{"formula": "Sr₃SnSeS₃ (011̄8) surface", "sg": "R3m, no. 160", "case": "from the bulk band edges", "xc": "ML-r²SCAN", "E_vac − E_VBM [eV]": 3.73}
{"formula": "strontium gold oxide (SrAu₂O₄)", "sg": "I4₁/a, no. 88", "case": "(101) surface, from the bulk band edges", "xc": "ML-r²SCAN", "E_vac − E_VBM [eV]": 5.21}
{"formula": "Y₂O₃ (yttrium oxide)", "sg": "Cmc2₁, no. 36", "case": "(100) surface, from the bulk band edges", "xc": "ML-HSE", "E_vac − E_VBM [eV]": 5.75}
{"formula": "SrVO₂(PO₄)", "sg": "P2₁/c, no. 14", "case": "(001) surface, from the bulk band edges", "xc": "ML-r²SCAN", "E_vac − E_VBM [eV]": 7.70}
{"formula": "Sr5Si2N6", "sg": "C2/m", "case": "(11-2) surface, from the bulk band edges", "xc": "ML-HSE", "E_vac − E_VBM [eV]": 2.50}
{"formula": "Ni2SiS4", "sg": "Fd-3m", "case": "(311) surface, from the bulk band edges", "xc": "ML-HSE", "E_vac − E_VBM [eV]": 6.55}
{"formula": "scandium gallium phosphide (ScGa₇P₈)", "sg": "F4̄3m, no. 216", "case": "(110) surface, from the bulk band edges", "xc": "ML-HSE", "E_vac − E_VBM [eV]": 5.68}
{"formula": "GaTaO₄ (gallium tantalate)", "sg": "C2/m, no. 12", "case": "(101) surface, from the bulk band edges", "xc": "ML-r²SCAN", "E_vac − E_VBM [eV]": 7.54}
{"formula": "CaMgSbF (102) surface", "sg": "P4/nmm, no. 129", "case": "from the bulk band edges", "xc": "ML-HSE", "E_vac − E_VBM [eV]": 4.15}
{"formula": "TlMnP₂O₇ (100) surface", "sg": "P2₁/c, no. 14", "case": "from the bulk band edges", "xc": "ML-r²SCAN+U", "E_vac − E_VBM [eV]": 6.83}
{"formula": "K₂RbCo(CN)₆ (001) surface", "sg": "P2₁/c, no. 14", "case": "from the bulk band edges", "xc": "ML-HSE", "E_vac − E_VBM [eV]": 8.19}
{"formula": "Tl₂TeSe₄ (201̄) surface", "sg": "C2/m, no. 12", "case": "from the bulk band edges", "xc": "ML-r²SCAN+rVV10", "E_vac − E_VBM [eV]": 4.61}
{"formula": "RbLi3PbO4", "sg": "P-1", "case": "(010) surface, from the bulk band edges", "xc": "ML-HSE", "E_vac − E_VBM [eV]": 5.25}
{"formula": "lanthanum strontium mercury sulfide (La₂SrHgS₅)", "sg": "Cmc2₁, no. 36", "case": "(131) surface, from the bulk band edges", "xc": "ML-HSE", "E_vac − E_VBM [eV]": 5.51}
{"formula": "Ag₂SnTeO₆ (310) surface", "sg": "Pnn2, no. 34", "case": "from the bulk band edges", "xc": "ML-HSE", "E_vac − E_VBM [eV]": 7.26}
{"formula": "LaSO4", "sg": "P21/c", "case": "(011) surface, from the bulk band edges", "xc": "ML-HSE", "E_vac − E_VBM [eV]": 7.79}
{"formula": "gallium vanadium selenide (Ga₂VSe₄)", "sg": "P3̄m1, no. 164", "case": "(0001) surface, from the bulk band edges", "xc": "ML-r²SCAN+rVV10", "E_vac − E_VBM [eV]": 4.39}
{"formula": "CsRb₂Sn₃Se₃S₆ (110) surface", "sg": "Pna2₁, no. 33", "case": "from the bulk band edges", "xc": "ML-r²SCAN+rVV10", "E_vac − E_VBM [eV]": 4.81}
{"formula": "barium yttrium oxide (BaY₈O₁₄)", "sg": "Pbam, no. 55", "case": "(100) surface, from the bulk band edges", "xc": "ML-HSE", "E_vac − E_VBM [eV]": 5.44}
{"formula": "AsS₂ (201̄) surface", "sg": "C2/m, no. 12", "case": "from the bulk band edges", "xc": "ML-HSE", "E_vac − E_VBM [eV]": 5.54}
{"formula": "strontium aluminum antimonide (Sr₃AlSb₃)", "sg": "Cmce, no. 64", "case": "(001) surface, from the bulk band edges", "xc": "ML-r²SCAN+rVV10", "E_vac − E_VBM [eV]": 3.69}
{"formula": "CsAs(NbO₄)₂ (111) surface", "sg": "C2/m, no. 12", "case": "from the bulk band edges", "xc": "ML-r²SCAN", "E_vac − E_VBM [eV]": 7.28}
{"formula": "Cr₈Ag₃As₃P₂Se₁₄ (001) surface", "sg": "P1, no. 1", "case": "from the bulk band edges", "xc": "ML-HSE", "E_vac − E_VBM [eV]": 5.57}
{"formula": "BaC₂ (barium carbide)", "sg": "I4/mcm, no. 140", "case": "(001) surface, from the bulk band edges", "xc": "ML-HSE", "E_vac − E_VBM [eV]": 5.45}